compound, method, interface energy per unit area [J m⁻²]
interface between Re2P and GaSb(001), ML-r2SCAN, 1.40
ZrB2 on diamond(001), ML-r2SCAN, 4.56
Hf3Rh5 on AlGaAs2(110), ML-r2SCAN, 0.80
interface between Hf3Si2 and Ga2AsP(110), ML-r2SCAN, 0.70
interface between VZn3 and AlN(10-10), ML-r2SCAN, 2.07
interface between V2C and InGaAs2(001), ML-r2SCAN, 1.29
interface between NiSb2 and InP(001), ML-r2SCAN, 0.81
interface between MgCu2 and SiGe(001), ML-r2SCAN, 0.62
interface between Ta3Sn and GaN(000-1), ML-r2SCAN, 0.42
Er on ZnO(0001), ML-r2SCAN, -7.10
interface between ScB2 and Ga2AsP(001), ML-r2SCAN, 0.75
interface between HfAl3 and InAlAs2(001), ML-r2SCAN, 0.89
interface between IrGe and GaAs(001), ML-r2SCAN, 1.04
interface between Ti2AlN and α-Ga2O3(0001), ML-r2SCAN, -4.22
Mg2Au on Ge(110), ML-r2SCAN, 0.69
interface between TaSn2 and GaN(000-1), ML-r2SCAN, 1.25
interface between AuPb3 and α-Ga2O3(0001), ML-r2SCAN, 1.08
interface between La2Sb and CdSe(000-1), ML-r2SCAN, -2.16
interface between Nb3Au2 and GaP(110), ML-r2SCAN, 0.51
interface between Ti2Ga and GaP(001), ML-r2SCAN, 0.11
WN on β-Ga2O3(001), ML-r2SCAN, -0.60
interface between WGe2 and AlGaSb2(001), ML-r2SCAN, 1.23
"interface between AuIn2 and Si(111), with Zn segregation", ML-r2SCAN, 0.74
interface between ZrN and SiGe(001), ML-r2SCAN, 1.60